{"formula": "amorphous HfO2–crystalline Au3Mo interface", "xc": "ML-r2SCAN", "remark": "a learned potential made the glass; this method failed a lab check", "WF_eff [eV]": 4.70}
{"formula": "amorphous Al2O3–crystalline PtPbC2 interface", "xc": "ML-r2SCAN", "remark": "a learned potential made the glass; this method failed a lab check", "WF_eff [eV]": 4.33}
{"formula": "amorphous HfO2–Sr3Ru interface", "xc": "ML-r2SCAN", "remark": "a learned potential made the glass; this method failed a lab check", "WF_eff [eV]": 3.23}
{"formula": "amorphous Al2O3–BaRu interface", "xc": "ML-r2SCAN", "remark": "a learned potential made the glass; this method failed a lab check", "WF_eff [eV]": 3.27}
{"formula": "GaSc on amorphous HfSiO4 with 4.5 O/nm² between them", "xc": "ML-r2SCAN", "remark": "a learned potential made the glass; this method failed a lab check", "WF_eff [eV]": 3.87}
{"formula": "PbRu on amorphous Al2O3", "xc": "ML-r2SCAN", "remark": "a learned potential made the glass; this method failed a lab check", "WF_eff [eV]": 4.14}
{"formula": "amorphous HfO2–Zr3Au interface", "xc": "ML-r2SCAN", "remark": "a learned potential made the glass; this method failed a lab check", "WF_eff [eV]": 3.52}
{"formula": "amorphous HfO2–largely disordered NiPb interface", "xc": "ML-r2SCAN", "remark": "a learned potential made the glass; this method failed a lab check", "WF_eff [eV]": 4.18}
{"formula": "amorphous HfSiO4–crystalline NiNb interface", "xc": "ML-r2SCAN", "remark": "a learned potential made the glass; this method failed a lab check", "WF_eff [eV]": 4.23}
{"formula": "crystalline NbZrC2 on amorphous HfO2", "xc": "ML-r2SCAN", "remark": "a learned potential made the glass; this method failed a lab check", "WF_eff [eV]": 4.05}
{"formula": "amorphous ZrO2–Tc3Zr interface", "xc": "ML-r2SCAN", "remark": "a learned potential made the glass; this method failed a lab check", "WF_eff [eV]": 3.98}
{"formula": "amorphous ZrO2–largely disordered Ca3Mo interface", "xc": "ML-r2SCAN", "remark": "a learned potential made the glass; this method failed a lab check", "WF_eff [eV]": 3.48}
{"formula": "In3W on amorphous Al2O3", "xc": "ML-r2SCAN", "remark": "a learned potential made the glass; this method failed a lab check", "WF_eff [eV]": 4.08}
{"formula": "Sb3Pd on amorphous SiO2", "xc": "ML-r2SCAN", "remark": "a learned potential made the glass; this method failed a lab check", "WF_eff [eV]": 4.39}
{"formula": "amorphous HfO2–Fe3Nb interface", "xc": "ML-r2SCAN", "remark": "a learned potential made the glass; this method failed a lab check", "WF_eff [eV]": 3.94}
{"formula": "Zr3Ru on amorphous HfO2 with 7 O/nm² between them", "xc": "ML-r2SCAN", "remark": "a learned potential made the glass; this method failed a lab check", "WF_eff [eV]": 3.49}
{"formula": "Nb3Sb on amorphous HfO2", "xc": "ML-r2SCAN", "remark": "a learned potential made the glass; this method failed a lab check", "WF_eff [eV]": 3.93}
{"formula": "amorphous Al2O3–Pd3Bi interface", "xc": "ML-r2SCAN", "remark": "a learned potential made the glass; this method failed a lab check", "WF_eff [eV]": 4.52}
{"formula": "amorphous SiO2–TaPd interface", "xc": "ML-r2SCAN", "remark": "a learned potential made the glass; this method failed a lab check", "WF_eff [eV]": 4.36}
{"formula": "Zr3Ru on amorphous Al2O3 with 7 O/nm² between them", "xc": "ML-r2SCAN", "remark": "a learned potential made the glass; this method failed a lab check", "WF_eff [eV]": 3.51}
{"formula": "amorphous HfO2–IrZn interface", "xc": "ML-r2SCAN", "remark": "a learned potential made the glass; this method failed a lab check", "WF_eff [eV]": 4.02}
{"formula": "largely disordered SrW on amorphous ZrO2 with 4.5 O/nm² between them", "xc": "ML-r2SCAN", "remark": "a learned potential made the glass; this method failed a lab check", "WF_eff [eV]": 3.42}
{"formula": "amorphous Al2O3–Tc3Ta interface", "xc": "ML-r2SCAN", "remark": "a learned potential made the glass; this method failed a lab check", "WF_eff [eV]": 4.11}
{"formula": "amorphous SiO2–Mo3Pt interface", "xc": "ML-r2SCAN", "remark": "a learned potential made the glass; this method failed a lab check", "WF_eff [eV]": 4.27}